Machine-learned estimates follow: all values approximate what the named method would give, and none is a calculation or measurement. Some random noise has been added.

According to estimated HSE06, the trapping energy (energy released when the neutral cluster binds one more neutral interstitial) for an extra Ru atom between lattice sites bound to the vacancy-centred Bi2V cluster in diamond cubic Si equals 2.3 eV.
For reference, the estimated HSE06 binding energy of the complex (neutral pair from neutral constituents, > 0 is attractive) for an Au–Cu defect pair (Au<sub>Si</sub>–Cu<sub>i</sub>) in elemental silicon-I is about 1.5 eV.
Our estimated HSE06 estimate of the binding energy (positive if they attract) (between neutral defects) for an interstitial Zr atom adjacent to an interstitial Na atom (Zrᵢ–Naᵢ) in Si is 0.9 eV.
Note that the estimated HSE06 complex binding energy (positive if bound) for neutral pair from neutral constituents for the complex formed by Si-site Be and Si-site Sn (BeSi–SnSi) in zinc-blende SiGe (ordered alloy) is 0.44 eV.
Property: binding energy Eb (neutral defects, positive means attraction); system: a substitutional Cu impurity complexed with a substitutional B impurity in Ge; estimated HSE06 value: 0.1 eV.
The estimated HSE06 result for the total binding energy (energy released on assembling the neutral cluster from isolated neutral defects) of a monovacancy with two As and two N substituted in its first shell in Si-I is 8.7 eV.
